Compound  Symmetry  Method  Electronic band gap at the r2SCAN+SOC level [eV]
Cs2ZrW3O12  R-3m  ML-r2SCAN with spin–orbit coupling  2.86
ordered PoTe$_{0.5}$Se$_{0.5}$  No. 2  ML-r2SCAN with spin–orbit coupling  0.07
BeTl6CdSBr8  P-42c  ML-r2SCAN with spin–orbit coupling  2.30
NbHgO$_3$  No. 2  ML-r2SCAN with spin–orbit coupling  2.27
CrIn$_2$O$_6$  No. 58  ML-r2SCAN with spin–orbit coupling  0.85
SnZrPb$_2$O$_6$  No. 6  ML-r2SCAN with spin–orbit coupling  2.74
K4NaCl5  R-3m  ML-r2SCAN with spin–orbit coupling  5.82
CsIn$_2$BMo$_2$O$_{11}$  No. 2  ML-r2SCAN with spin–orbit coupling  4.00